# Learned estimates of DFT results for possibly hypothetical materials

Compound  Symmetry  Functional  m_e* [m_e]
ditantalum pentoxide (Ta2O5)  Pnma  ML-r2SCAN  0.98
CaYSeN  Pca21  ML-r2SCAN  0.59
Al7GaO8F8  Pnma  ML-r2SCAN  0.51
TiGeWO6  Cmmm  ML-r2SCAN+rVV10, without spin-orbit coupling, over all directions  1.81
FeSbO2At  P21/m  ML-r2SCAN  5.7
KRbHN  Cmcm  ML-r2SCAN+rVV10  0.39
RbKPaCl6  P-31c  ML-r2SCAN+rVV10  38
Ba3As14  P21/c  ML-r2SCAN+rVV10  0.86
Ca3Y3ZrV2F23  P63mc  ML-r2SCAN+U  21.1
Sr3GaSbO7  I4mm  ML-r2SCAN  0.39
Ca2WMoO6  C2/m  ML-r2SCAN+U  1.21
MnSeO4  Cmcm  ML-r2SCAN+U  0.49
MnSO4·H2O  C2/c  ML-r2SCAN+U+rVV10  0.51
Lu2SeS2  Cc  ML-r2SCAN+rVV10  0.58
Na10CaSi12  I-43m  ML-r2SCAN  0.72
AgCrCS3  Pnma  ML-r2SCAN  1.87
B30H30Dy2N2O16  P-1  ML-r2SCAN+rVV10  5.5
La2SbH3  C2/m  ML-r2SCAN  0.54
Ca2MnSe3  Pnma  ML-r2SCAN+rVV10  0.72
MnGeI4  C2/m  ML-r2SCAN+rVV10  0.49
Ac3NpP2N8  P-3m1  ML-r2SCAN  5.2
K4Na2ZnTe3AsAu2  C2221  ML-r2SCAN+rVV10  0.40
FrCuPaS3  Cmcm  ML-r2SCAN+rVV10, without spin-orbit coupling, over all directions  5.6
InS  I4/mmm  ML-r2SCAN  0.270
HgNpVI6  P312  ML-r2SCAN+U+rVV10  11.0
AgCrZrS4  Cm  ML-r2SCAN  0.88
GaCu2BrCl2  P21/m  ML-r2SCAN+rVV10  0.69
CsLiBeCl4  P21/m  ML-r2SCAN+rVV10  0.46
SiNb2O7  Cm  ML-r2SCAN  1.06
Li8Ti4O11  P-6m2  ML-r2SCAN+U  2.30
Ca2MnPtO6  I41/a  ML-r2SCAN+U  1.14
Nb3CdNi2O9F3  C2  ML-r2SCAN  3.8